formula & space group & system & functional & result \\
\hline
Mg3NiGeB2 & P4/nmm & - & ML-r2SCAN+rVV10 & daylight transmission at 10 nm thickness 34.8 % \\
tetragonal Sr₂InIr₃Ge₄ & #115 & - & ML-DFT (r2SCAN) & resistivity–mean free path product along the worst axis 43.6 ×10⁻¹⁶ Ω m² \\
rhombohedral CrOsF₆ & #148 & - & ML-r2SCAN and HSE06 & summed IR intensity ΣI_IR 2819 km/mol \\
tetragonal AgScCu₂ & #123 & - & ML-DFT (r2SCAN) & resistivity–mean free path product along the worst axis 11.7 ×10⁻¹⁶ Ω m² \\
monoclinic Y₂MgIr₂ & #15 & - & ML-DFT (r2SCAN) & interband ε_2 at 0.75 eV 38.4 \\
monoclinic Cu₂CdGeSeTe₃ & #8 & - & ML-DFT (r2SCAN) & frequency of the uppermost LO branch as q → 0 244 cm⁻¹ \\
La2SiTe & P63/mmc & - & ML-r2SCAN+rVV10 & interband ε_2 at 1 eV 13.8 \\
orthorhombic CaTiGeO₄ & #74 & - & ML-r2SCAN+U & 13 component of the elastic stiffness tensor in Voigt notation 83 GPa \\
hexagonal Pt₂Ge(101̄0) deposited on cubic MgSe₂(100) & - & - & ML-r2SCAN+rVV10 & minimum interfacial distance 2.40 angstrom \\
tetragonal La₅ZnIn₄ & #123 & - & ML-DFT (r2SCAN) & bulk modulus 49 GPa \\
CrGa4Ge & P4/mmm & - & ML-DFT (r2SCAN) & imaginary permittivity ε″ at 633 nm 34.5 \\
monoclinic Ca₃VO₄ & #13 & 300 K & ML-r2SCAN+U & κ_ph ∥ c 17.1 W/(m K) \\